# Properties predicted by machine learning for real and hypothetical materials (not simulated directly)

compound; symmetry; system; method; remark; result
KLaPr2Nb4O12; Im-3m, #229; -; ML-r²SCAN; -; ΔH_f -3.06 eV atom⁻¹
P63/mmc MoSe2(0001) on F-43m AlAs(110); -; -; ML-r²SCAN+rVV10 with HSE06 band edges; -; valence band offset E_v(MoSe2) − E_v(AlAs) 0.39 eV
a-Si0.7Al0.3O1.85 on Ge; -; -; ML-r²SCAN with hybrid band edges; "a learned potential made the glass; this method failed a lab check"; electron tunneling barrier 4.27 eV
NaSr4Sb3O12; Im-3m, #229; (411) surface, from the bulk band edges; ML-HSE06; -; E_vac − E_VBM 5.84 eV
Mg5SO4; I-4m2, #119; (001) surface, from the bulk band edges; ML-r²SCAN+rVV10; -; E_vac − E_VBM 5.63 eV
interface between Mo (110) and SnO2-terminated cubic perovskite-structured BaSnO3 (001); -; -; ML-r²SCAN+rVV10; this method failed a lab check; work of separation 2.76 J/m²
Be7Si2O11; P21, #4; (001) surface; ML-r²SCAN; -; surface formation energy 1.23 J/m²
Ti3O4F; P2/m, #10; -; ML-r²SCAN; -; compression modulus 177 GPa
MnRhPdAl; I-4m2, #119; (103) surface; ML-r²SCAN; -; E_vac − E_F 4.41 eV
Pb4NiS5; I4, #79; -; ML-r²SCAN+rVV10; -; hole mass 0.60 m0
Ba7AcCu4Ir4O24; P-4, #81; -; ML-r²SCAN+U; -; compression modulus 124 GPa
Ta; Im-3m; dilute Sb solute; ML-r²SCAN; -; ΔH_sol (elemental solute reference) -0.46 eV